Task: estimate the ML-r2SCAN+rVV10 result for P63/mcm Nb5N6(10-10) on Fd-3m Ge(100) (remark: this method failed a lab check).
Answer: W_sep 2.54 J m⁻²

Q: What does ML-r2SCAN+rVV10 give for a VB(010)/GaAs(110) stack, lattice match 3 (remark: this method failed a lab check)?
A: The W_sep is 2.99 J m⁻².

Task: estimate the ML-r2SCAN+rVV10 result for a La2Sn2O7(100)/LaCuO2(01-12) stack (remark: this method failed a lab check).
Answer: W_sep 1.39 J m⁻²

Task: estimate the ML-r2SCAN+rVV10 result for P6/mmm FeSn(0001) on 4H SiC(0001)A (remark: this method failed a lab check).
Answer: W_sep 3.69 J m⁻²

Q: What does ML-r2SCAN+rVV10 give for an In(001)/Ba2ZnN2(001) stack (remark: this method failed a lab check)?
A: The W_sep is 0.94 J m⁻².

Task: estimate the ML-r2SCAN+rVV10 result for P212121 Ag2SiO3(001) on P42/mnm CoF2(100) (remark: this method failed a lab check).
Answer: W_sep 1.09 J m⁻²

Task: estimate the ML-r2SCAN+rVV10 result for a CuAlSe2(101)/Ru7B3(0001) stack (remark: this method failed a lab check).
Answer: W_sep 2.30 J m⁻²

Q: What does ML-r2SCAN+rVV10 give for a CuAlS2(101)/Cu(111) stack, lattice match 2 (remark: this method failed a lab check)?
A: The W_sep is 1.46 J m⁻².

Q: What does ML-r2SCAN+rVV10 give for a Ta2C(0001)/Ba2Nb5O9(001) stack (remark: this method failed a lab check)?
A: The W_sep is 2.25 J m⁻².

Q: What does ML-r2SCAN+rVV10 give for a Ge(111)/BeO(11-20) stack (remark: this method failed a lab check)?
A: The W_sep is 0.48 J m⁻².

Task: estimate the ML-r2SCAN+rVV10 result for a Ti3AlC(100)/In2Ge2O7(111) stack (remark: this method failed a lab check).
Answer: W_sep 3.06 J m⁻²

Q: What does ML-r2SCAN+rVV10 give for a Pt2Si(100)/Cu2ZnSnS4(100) stack (remark: this method failed a lab check)?
A: The W_sep is 1.56 J m⁻².